These calculated values have been blurred a little, so none is exact.

Modelling Br as an interstitial at the interface of Si0.5Ge0.5 on Si(001) (1.69×10¹⁴ per cm²) (remark: the alloy is an ordered stand-in) with approximate r2SCAN meta-GGA, one finds that the interstitial site energy in the bulk-like region of Si$_{0.5}$Ge$_{0.5}$, referenced to the main interfacial site is about -0.02 eV.
The predicted barrier height for holes going from HgCdTe$_2$ to Ca$_4$Al$_6$O$_{13}$ for P-4m2 HgCdTe2(001) [zincblende (100)] on I-43m Ca4Al6O13(100), using approximate r2SCAN+rVV10 with HSE06 band edges, is 1.5 eV.
The trap depth E$_c$ − E$_t$ (2+/0) for F on O's site next to P on Ge's site in alpha-quartz GeO2 (P3121) (remark: F_O–P_Ge(0) has rearranged away from the named sites), according to approximate HSE06 hybrid DFT, is about 1.5 eV.
Question: For the La–Y complex (La$_{\mathrm{Hf}}$–Y$_{\mathrm{Hf}}$) in hafnon (hafnium silicate), what is the acceptor ionization energy (0/−) in approximate HSE06 hybrid DFT? Answer: 0.98 eV.
If you need the segregation energy per point defect for a Σ = 5 (310) grain boundary in iridium with a substitutional Cl solute occupying the roomy site, approximate r2SCAN meta-GGA gives about -2.54 eV.
Within approximate r2SCAN meta-GGA, the 3D migration energy barrier E$_m$ for diffusion of the Ag$_{\mathrm{Ru}}$-V$_{\mathrm{Ru}}$ complex in hcp ruthenium (P6$_3$/mmc, No. 194) comes to 2.57 eV.
The value we adopt for the approximate r2SCAN (Ansatz, relaxing) segregation energy per point defect of a Σ3(111) grain boundary in Mo with S in hole 1 and S for its tight atom is -1.6 eV.
Note on largely disordered Mg$_3$Nb in contact with a-ZrO$_2$, interfacial oxygen 7 nm⁻² (remark: a learned potential made the glass): unrelaxed work of separation with approximate r2SCAN meta-GGA is 3.50 J/m².
The predicted Schottky barrier to the valence band for Ca deposited on GaAs(110) (remark: this method failed a lab check: a barrier's change between two contacts on one III–V crystal; this method failed a lab check: a barrier's change between two nitrides or other such compounds on Si or Ge), using approximate r2SCAN with HSE06 band edges, is 0.77 eV.
For diffusion of the As$_{\mathrm{N}}$-V$_{\mathrm{N}}$ complex in wurtzite gallium nitride (P6$_3$mc, No. 186, +1 charge state), approximate r2SCAN meta-GGA gives the highest transition-state energy among solute hops as about 2.94 eV.
Q: What is the approximate r2SCAN+rVV10 with HSE06 band edges barrier height for electrons going from SnS$_2$ to Bi$_2$Te$_2$S for Bi$_2$Te$_2$S/SnS$_2$ bilayer? A: -0.40 eV.
Turning to diffusion of interstitial Li in zinc-blende aluminum arsenide (F$\bar{4}$3m, No. 216, +1 charge state), the approximate HSE06 hybrid DFT 3D migration energy barrier E$_m$ amounts to 0.56 eV.
If you need the unrelaxed work of separation W$_{sep}$ for the Sn(100)/1L-PtTe$_2$ contact, approximate r2SCAN+rVV10 gives 0.54 J/m².
The short answer is that the approximate r2SCAN meta-GGA 3D migration energy barrier E$_m$ for vanadium migration by the interstitial mechanism in AlAs (F-43m, zinc-blende, charge +2, unpaired electrons: 3) is about 1.2 eV.
Q: What is the approximate r2SCAN meta-GGA solute-vacancy binding energy (positive when binding is favorable) for diffusion of the Si$_{\mathrm{Ir}}$-V$_{\mathrm{Ir}}$ complex in fcc iridium (Fm$\bar{3}$m, No. 225)? A: 0.19 eV.
Next is MgBr$_2$/HfS$_2$ bilayer (remark: this method failed a lab check: barrier for holes), where approximate r2SCAN+rVV10 with HSE06 band edges puts the barrier height for holes going from HfS$_2$ to MgBr$_2$ at 1.2 eV.
Evaluating the E$_{mig}$ within the (0 0 1) plane for diffusion of the Co$_{\mathrm{Ta}}$-V$_{\mathrm{Ta}}$ complex in WC-type tantalum nitride (P$\bar{6}$m2, No. 187) with approximate r2SCAN meta-GGA gives about 2.0 eV.
